Estimates, from a fitted model

ML-estimated mean atomic volume [Å³]
Rb3Mg0.9Zn0.1H5, 21
Cs$_{2}$NaBr$_{3}$, 37
Ag5F13Pd2, 14.2
Na2Sn4Se9, 28
V0.3P0.7O, 13.3
NaSb$_{2}$F$_{12}$, 14.3
EuMn$_{3}$B [Pm$\bar{3}$m], 15.1
MnSc, 17.7
BaB$_{2}$H$_{8}$ [I4$_{1}$cd], 11.0
NdNaCoWO$_{6}$, 11.9
K$_{3}$Rh$_{4}$WIO$_{10}$, 16.2
YbSbPd$_{3}$, 17.9
HgP$_{2}$H$_{7}$C$_{2}$NO$_{6}$, 10.3
Gd3Ga2Ni6, 16.2
GaCuS$_{4}$N$_{4}$ [P$\bar{4}$3m], 21
TbW$_{2}$CoO$_{8}$, 11.9